ML estimates for materials that may not exist (not calculations)

MnVO₃·H₂O (Pnma, No. 62), vacant Mn site (Va_Mn), Δμ at the growth limit of lowest defect ΔH_f by ML-r²SCAN+rVV10 with HSE06 band edges (remark: further charges may be stable) => defect formation energy with E_F halfway between the VBM and CBM 1.28 eV
AuVSe (Pmn21) by ML-r²SCAN => shear modulus 27.3 GPa
Gd₃Hf₂Mg₂InO₁₂ (P1, No. 1), absolute temperature 300 K by ML-r²SCAN => monoisotopic lattice thermal conductivity 3.6 W/mK
Rb₂BaCdI₆ (R3, No. 146) by ML-r²SCAN => formation energy -1.47 eV atom⁻¹
Re (rhenium) (P6₃/mmc, No. 194), single iridium impurity atom by ML-r²SCAN => ΔH_sol (elemental solute reference) -0.68 eV
(001)-oriented ScEr₃S₆ surface (P2₁/m, No. 11), from the bulk band edges by ML-r²SCAN (remark: 4f levels left out) => ionisation energy 5.40 eV
Ag(001)/Ta-ended Ta₂AlC(0001) by ML-r²SCAN+rVV10 (remark: this method failed a lab check) => interfacial cleavage energy 3.30 J m⁻²
CsCl-type NdCd(110)/c-BN(110) Schottky contact by ML-r²SCAN+rVV10 with HSE06 band edges (remark: this method failed a lab check; 4f levels left out) => Schottky barrier Φ_n 2.53 eV
Co15AsGa16 (Cm) by ML-r²SCAN => B_0 153 GPa
RuSi3 (P6222) by ML-r²SCAN => estimated VBM–CBM gap 0.00 eV
Ag₂CdSnTe₃S (Cm, No. 8), Cl replacing S (ClS) by ML-HSE06 (remark: further charges may be stable) => E(0/+1) - E_VBM 0.70 eV
K7LiMg8O12 (P1), carriers: holes by ML-HSE06 with spin-orbit coupling where it matters, averaged at 300 K, over all directions => avg. m_h* at the HSE06 level 6.9 m0
Sr2ScGaTe5 (Cmc21) by ML-HSE06 => estimated VBM–CBM gap 1.22 eV
ZnSn₂O₂(VO₄)₂ (Fdd2, No. 43) by ML-HSE06 => estimated VBM–CBM gap 4.03 eV
YGaO₃ (Pnma, No. 62) by ML-r²SCAN+U => m_e* 0.43 m0
Pd(111)/LaInO₃(100) by ML-r²SCAN+rVV10 with HSE06 band edges => Schottky barrier Φ_n 2.06 eV
La₂AgZn₇ (P4̄m2, No. 115) by ML-r²SCAN => estimated VBM–CBM gap 0.00 eV
MgGe(PO₄)₂ (C2/m, No. 12) by ML-HSE06 => estimated VBM–CBM gap 5.91 eV
Mo(110) on LaGaO3(010) (orthorhombic perovskite structure) by ML-r²SCAN+rVV10 with HSE06 band edges => Schottky barrier Φ_n 2.11 eV
cubic GaN(100) with a cubic LiBr(100) overlayer, fit 2 by ML-r²SCAN+rVV10 (remark: this method failed a lab check) => work of separation (WoS) 1.19 J m⁻²
Nb₂Se/c-BN(001) by ML-r²SCAN with HSE06 band edges (remark: this method failed a lab check) => Schottky barrier Φ_n 3.33 eV
Sm2O2(GeO3) (Pbcn) by ML-r²SCAN (remark: 4f levels left out) => estimated VBM–CBM gap 4.39 eV
amorphous Si₀.₄₈Ca₀.₃₁Zr₀.₁₃B₀.₀₈O₁.₀₄N₀.₄₁ by ML-r²SCAN with HSE06's shift (remark: a learned potential made the glass; this method failed a lab check) => estimated Tauc-plot optical bandgap 4.32 eV
BaAg₂S₂ (Pnma, No. 62) by ML-r²SCAN+rVV10 (remark: without LO-TO splitting) => ω_max(Γ) 278 cm⁻¹
C₁₀H₈Br₂CoN₂ (P1̄, No. 2) by ML-r²SCAN+rVV10 => hole effective mass m_p* 14.6 m0
Sr3NiCu2 (P-3m1), (0001) surface by ML-r²SCAN => work function φ 2.67 eV
(001)-oriented Ti₄BO₂ surface (C2/m, No. 12) by an ML model of the study of adsorption in HSE06 (starting from r²SCAN's structures) => HSE06-calculated hydrogen adsorption energy ΔE_H -1.37 eV
amorphous As92Al8 oxide by ML-r²SCAN (remark: a learned potential made the glass) => E_form -1.89 eV atom⁻¹
P6/mmm NbAu2(11-20) on C2/c LaNbO4(010) by ML-r²SCAN+rVV10 with HSE06 band edges (remark: this method failed a lab check) => Schottky barrier Φ_n 1.10 eV
K₃SnSi₃O₉F (C2/m, No. 12), absolute temperature 300 K by ML-r²SCAN => monoisotopic lattice thermal conductivity 1.73 W/mK
AcAg₄Al₈ (I4/mmm, No. 139) by ML-r²SCAN (remark: without LO-TO splitting) => ω_max(Γ) 335 cm⁻¹
SrHfO₃/LaScₓLu₁₋ₓO₃ (x = 0.75) on PrScO₃(001) by an ML model of a dielectric-dependent hybrid with spin–orbit coupling (remark: this method failed a lab check) => E_v(first layer) - E_v(second layer) -0.77 eV